Ag2InGaTe4 (space group #82), N_Te center by ML-r2SCAN+rVV10 with HSE06 band edges (remark: further charges may be stable) => (1-/0) acceptor level above the valence band 0.0 eV
NaBeP (space group P63/mmc), (0001) surface by ML-r2SCAN+rVV10 => ionization potential 1.7 eV
TeSe5 (space group #5), Br_Se center by ML-r2SCAN+rVV10 with HSE06 band edges (remark: further charges may be stable) => (1-/0) acceptor level above the valence band 1.0 eV
MgSrSi (space group Pnma), (101) surface by ML-r2SCAN meta-GGA => work function Φ 2.5 eV
(001)-oriented MoMg5 surface (space group #71) by ML-r2SCAN meta-GGA => γ_surf 0.9 J/m^2
Ca3LaSc3Fe8 (space group #166) by ML-HSE06 hybrid DFT => predicted E_gap 0.0 eV
amorphous Al–Ti–O (24.3 at.% Al, 13.1 at.% Ti and 62.6 at.% O) by ML-r2SCAN+rVV10 (remark: a learned potential made the glass) => dens. 3.5 g cm⁻³
KLaIn2Pt2N2 (space group P4/nmm) by ML-r2SCAN meta-GGA => predicted E_gap 0.0 eV
IrCuAl2 (space group Fm-3m), neutral Ir vacancy, Ir-rich by ML-r2SCAN meta-GGA => E_f 1.9 eV
bcc tantalum, dilute Al dopant by ML-r2SCAN meta-GGA => ΔH_sol (elemental solute reference) -0.4 eV
Ni3Sn4/InAlP2 (001) Schottky junction by ML-r2SCAN meta-GGA => interface energy per unit area 0.8 J/m^2
Ba6SiO8 (space group #186) by ML-r2SCAN meta-GGA => r2SCAN high-frequency relative permittivity 3.5
Cd2UTeO8 (space group #65) by ML-HSE06 hybrid DFT => predicted E_gap 3.4 eV
IrSi on H-terminated diamond(110) by ML-r2SCAN with HSE06 band edges (remark: this method failed a lab check) => n-type Schottky barrier 4.9 eV
monolayer BiOBr/PtTe interface by ML-r2SCAN+rVV10 with HSE06 band edges (remark: this method failed a lab check) => n-type Schottky barrier 0.0 eV
Sr2La2Ti2FeOsO12 (space group #65) by ML-r2SCAN+U => predicted E_gap 0.3 eV